Machine-learning estimates, not calculations

compound  symmetry  system  theory  remark  result
rutile titanium dioxide  -  complex of a bromine atom occupying an oxygen lattice site and an aluminum atom occupying a titanium lattice site  ML-estimated HSE06  shallow levels aren't counted  transition level below conduction band (+2/0) 2.78 eV
silicon (Si)  -  complex of an interstitial copper atom and an interstitial chlorine atom  ML-HSE06  shallow levels aren't counted  transition level below conduction band (+1/0) 0.44 eV
diamond-cubic Ge  Fd-3m  Pt on Ge's site next to interstitial Be  estimated HSE06  shallow levels aren't counted  transition level below conduction band (+1/0) 0.68 eV
calcium fluoride (CaF2)  Fm-3m, no. 225  complex of a sodium atom occupying a calcium lattice site and a nitrogen atom occupying a fluorine lattice site  surrogate HSE06  shallow levels aren't counted  transition level below conduction band (0/-1) 5.6 eV
zinc blende boron nitride  -  complex of a scandium atom occupying a boron lattice site and a carbon atom occupying a nitrogen lattice site  ML-predicted HSE06  shallow levels aren't counted  transition level below conduction band (0/-1) 4.18 eV
diamond (carbon)  -  complex of an interstitial hydrogen atom and an interstitial iron atom  ML-predicted HSE06  shallow levels aren't counted  transition level below conduction band (+2/+1) 5.26 eV
bixbyite yttrium oxide  -  complex of a copper atom occupying an yttrium lattice site and an aluminum atom occupying an yttrium lattice site  surrogate HSE06  shallow levels aren't counted  transition level below conduction band (0/-1) 3.87 eV
alpha-alumina  -  complex of a tin atom occupying an aluminum lattice site and a calcium atom occupying an aluminum lattice site  estimated HSE06  shallow levels aren't counted  transition level below conduction band (+2/+1) 7.79 eV
alpha-tin monoxide  P4/nmm, no. 129  complex of an interstitial fluorine atom and a silicon atom occupying a tin lattice site  estimated HSE06  shallow levels aren't counted  transition level below conduction band (0/-1) 0.28 eV
rutile tin dioxide  -  complex of a tantalum atom occupying a tin lattice site and a calcium atom occupying a tin lattice site  surrogate HSE06  shallow levels aren't counted  transition level below conduction band (0/-1) 1.99 eV
zinc blende ZnS  F-43m, no. 216  complex of a phosphorus atom occupying a sulfur lattice site and a cadmium atom occupying a zinc lattice site  estimated HSE06  shallow levels aren't counted  transition level below conduction band (+1/0) 2.77 eV
magnesium oxide (MgO)  -  complex of an interstitial hydrogen atom and a lanthanum atom occupying a magnesium lattice site  ML-estimated HSE06  shallow levels aren't counted  transition level below conduction band (+2/0) 2.34 eV
monoclinic ZrO2  P21/c  As on O's site next to interstitial Be  surrogate HSE06  shallow levels aren't counted  transition level below conduction band (+7/+5) 3.65 eV
ordered Hf0.5Zr0.5O2  Pc, no. 7  complex of a barium atom occupying a zirconium lattice site and a barium atom occupying a hafnium lattice site, an ordered alloy  ML-estimated HSE06  shallow levels aren't counted  transition level below conduction band (-2/-4) 3.61 eV
zinc-blende GaSb  F-43m  Te on Sb's site next to interstitial Cu  surrogate HSE06  shallow levels aren't counted  transition level below conduction band (+2/0) 0.14 eV
α-quartz SiO2  P3221  B on Si's site next to Br on O's site  ML-estimated HSE06  shallow levels aren't counted  transition level below conduction band (0/-2) 0.66 eV